Estimated by a model fitted to DFT

1. PtSn(10-10) on top of Sr<sub>2</sub>Ru<sub>3</sub>O<sub>10</sub>(100): ML-predicted r²SCAN+rVV10 work of separation 1.6 J/m²
2. SrSb<sub>2</sub>O<sub>6</sub>(11-20) on top of Al<sub>4</sub>CO<sub>4</sub>(110): ML-predicted r²SCAN+rVV10 work of separation 2.28 J/m²
3. I4/mmm HfH2(101) on P42/mnm TiO2(110): ML-predicted r²SCAN+rVV10 (remark: this method failed a lab check: work of separation) work of separation 1.69 J/m²
4. InGaAs<sub>2</sub>(001) [zincblende (100)] on top of BaZrO<sub>3</sub>(100): ML-predicted r²SCAN+rVV10 work of separation 1.25 J/m²
5. Ti<sub>3</sub>Se<sub>4</sub>(10-10) on top of Pt(111): ML-predicted r²SCAN+rVV10 work of separation 2.44 J/m²
6. Fd-3m LaRu2(100) on P4/mmm MnPt(001): ML-predicted r²SCAN+rVV10 work of separation 3.93 J/m²
7. film of Zn(0001) on TiAl-terminated Ti<sub>3</sub>AlN(111) (antiperovskite type): ML-predicted r²SCAN+rVV10 (remark: this method has passed no lab check, and failed one on pairs that react) work of separation 2.78 J/m²
8. tetragonal HfO<sub>2</sub>(100) on top of FeF<sub>2</sub>(001): ML-predicted r²SCAN+rVV10 work of separation 1.33 J/m²
9. Ni(111) on Li3PO4(010) (lithiophosphate structure): ML-predicted r²SCAN+rVV10 (remark: this method failed a lab check: a work of adhesion's change between two substrates) work of separation 0.76 J/m²
10. tetragonal MoO<sub>2</sub>(100) on top of SrS(100): ML-predicted r²SCAN+rVV10 (remark: this method failed a lab check: work of separation) work of separation 0.61 J/m²
11. Ti<sub>4</sub>O<sub>5</sub>(101) on top of Ag<sub>3</sub>AsS<sub>4</sub>(010): ML-predicted r²SCAN+rVV10 (remark: this method failed a lab check: work of separation) work of separation 3.63 J/m²
12. Pm-3m CoAl(100) on Pnma IrGe(001): ML-predicted r²SCAN+rVV10 work of separation 4.38 J/m²
13. TaB<sub>2</sub>(0001) on top of Sm(0001): ML-predicted r²SCAN+rVV10 work of separation 3.81 J/m²
14. PtAl(100) on top of Pt<sub>2</sub>Ge(10-10): ML-predicted r²SCAN+rVV10 work of separation 3.08 J/m²
15. BaBr<sub>2</sub>(100) on top of BaTiF<sub>6</sub>(01-12): ML-predicted r²SCAN+rVV10 work of separation 0.41 J/m²
16. Pm-3m TmAu(100) on Pnma Ca2Sn(100): ML-predicted r²SCAN+rVV10 (remark: this method failed a lab check: work of separation) work of separation 1.68 J/m²